Al0.0625Ga0.9375As/Si0.71875Ge0.15625Sn0.125 on Si0.25Ge0.75(001) by ML-HSE06 + SOC (remark: this method failed a lab check) => valence band offset (first layer relative to the second layer) -0.18 eV
interface of InAs₀.₈₁₂₅Sb₀.₁₈₇₅ with In₀.₁₈₇₅Al₀.₈₁₂₅As₀.₂₅Sb₀.₇₅, strained to AlSb (001) by ML-HSE06 + SOC (remark: this method failed a lab check) => valence band offset (first layer relative to the second layer) 0.01 eV
GaAs/Si0.34375Ge0.65625 on AlAs0.6875Sb0.3125(001) by ML-HSE06 + SOC (remark: this method failed a lab check) => valence band offset (first layer relative to the second layer) -0.31 eV
interface of In₀.₅Ga₀.₅P with Al₀.₂₅Ga₀.₇₅Sb, strained to AlAs₀.₃₁₂₅Sb₀.₆₈₇₅ (001) by ML-HSE06 + SOC (remark: this method failed a lab check) => valence band offset (first layer relative to the second layer) -0.73 eV
interface of In₀.₇₅Al₀.₂₅As₀.₉₃₇₅Sb₀.₀₆₂₅ with AlSb, strained to GaSb (001) by ML-HSE06 + SOC (remark: this method failed a lab check) => valence band offset (first layer relative to the second layer) -0.20 eV
interface of In₀.₂₅Al₀.₁₂₅Ga₀.₆₂₅N with Al₀.₉₃₇₅Ga₀.₀₆₂₅N, strained to ZnO (10−10) by ML-HSE06 + SOC (remark: this method failed a lab check) => valence band offset (first layer relative to the second layer) 0.56 eV
interface of Si with Al₀.₇₅Ga₀.₂₅As, strained to GaAs (110) by ML-HSE06 + SOC (remark: this method failed a lab check) => valence band offset (first layer relative to the second layer) 0.34 eV
interface of AlP₀.₉₃₇₅Sb₀.₀₆₂₅ with ZnS₀.₄₃₇₅Te₀.₅₆₂₅, strained to In₀.₁₂₅Ga₀.₈₇₅As (001) by ML-HSE06 + SOC (remark: this method failed a lab check) => valence band offset (first layer relative to the second layer) -0.20 eV
interface of Al₀.₆₈₇₅Ga₀.₃₁₂₅As with GaAs₀.₁₂₅P₀.₈₇₅, strained to GaAs (001) by ML-HSE06 + SOC (remark: this method failed a lab check) => valence band offset (first layer relative to the second layer) -0.15 eV
interface of In₀.₄₃₇₅Al₀.₁₂₅Ga₀.₄₃₇₅P with Al₀.₅₆₂₅Ga₀.₄₃₇₅Sb, strained to GaAs (001) by ML-HSE06 + SOC (remark: this method failed a lab check) => valence band offset (first layer relative to the second layer) -1.42 eV
interface of In₀.₈₁₂₅Ga₀.₁₈₇₅As with In₀.₅Al₀.₅As₀.₇₅P₀.₂₅, strained to InAs (110) by ML-HSE06 + SOC (remark: this method failed a lab check) => valence band offset (first layer relative to the second layer) 0.20 eV
interface of AlSb with Al₀.₅₆₂₅Ga₀.₄₃₇₅As₀.₁₂₅Sb₀.₈₇₅, strained to In₀.₇₅Al₀.₂₅As (001) by ML-HSE06 + SOC (remark: this method failed a lab check) => valence band offset (first layer relative to the second layer) -0.10 eV
interface of InP with Al₀.₉₃₇₅Ga₀.₀₆₂₅As₀.₃₁₂₅Sb₀.₆₈₇₅, strained to ZnTe (001) by ML-HSE06 + SOC (remark: this method failed a lab check) => valence band offset (first layer relative to the second layer) -0.42 eV
In0.75Ga0.25As/Al0.9375Ga0.0625As0.3125Sb0.6875 on InAs0.25P0.75(001) by ML-HSE06 + SOC (remark: this method failed a lab check) => valence band offset (first layer relative to the second layer) -0.14 eV
interface of In₀.₁₂₅Ga₀.₈₇₅Sb with In₀.₆₂₅Al₀.₃₇₅As₀.₆₂₅Sb₀.₃₇₅, strained to InAs₀.₁₂₅P₀.₈₇₅ (001) by ML-HSE06 + SOC (remark: this method failed a lab check) => valence band offset (first layer relative to the second layer) 0.57 eV
interface of In₀.₁₂₅Ga₀.₈₇₅As₀.₁₈₇₅Sb₀.₈₁₂₅ with MgSe₀.₄₃₇₅Te₀.₅₆₂₅, strained to CdSe₀.₇₅Te₀.₂₅ (001) by ML-HSE06 + SOC (remark: this method failed a lab check) => valence band offset (first layer relative to the second layer) 1.64 eV